# Neural-network predictions for real and hypothetical materials (not calculations)

## orthorhombic Y2Mg2Mn12As9 [Pnma]
ML-r2SCAN results
reflectance at 633 nm: 46.1 %

## monoclinic Eu2VGaRu2 [Pm]
ML-r2SCAN results
reflectance at 633 nm: 55.4 %

## monoclinic Sr3NiGa3 [C2/m]
ML-r2SCAN results
reflectance at 633 nm: 56.0 %

## tetragonal La4MgSb2Te [I-4m2]
ML-r2SCAN+rVV10 results
reflectance at 633 nm: 32.8 %

## rhombohedral Ca3TiNa3C8 [R-3m]
ML-r2SCAN results
reflectance at 633 nm: 26.8 %

## cubic Zr4Ir7Si6 [Im-3m]
ML-r2SCAN results
reflectance at 633 nm: 48.9 %

## orthorhombic TiY2Cr [Immm]
ML-r2SCAN results
reflectance at 633 nm: 52.1 %

## monoclinic SrIrIn [C2/m]
ML-r2SCAN results
reflectance at 633 nm: 47.7 %

## La3Au2Ge7 [Cmmm]
ML-r2SCAN results
reflectance at 633 nm: 61.1 %

## tetragonal YZn4In6 [I-42m]
ML-r2SCAN results
reflectance at 633 nm: 76.6 %

## Pr2Co2Pb [P4/mbm]
ML-r2SCAN results
reflectance at 633 nm: 56.8 %

## hexagonal IrPt2Zn [P6_3/mmc]
ML-r2SCAN results
reflectance at 633 nm: 67.5 %

## rhombohedral Sc4RhZn2Fe [R-3m]
ML-r2SCAN results
reflectance at 633 nm: 47.3 %

## tetragonal V2Ru5W2P [P4/mbm]
ML-r2SCAN results
reflectance at 633 nm: 60.4 %

## tetragonal Tb3V8Zn5Sn2Ru6C7 [I4/mmm]
ML-r2SCAN results
reflectance at 633 nm: 54.0 %

## rhombohedral MgBi3 [R-3m]
ML-r2SCAN results
reflectance at 633 nm: 69.8 %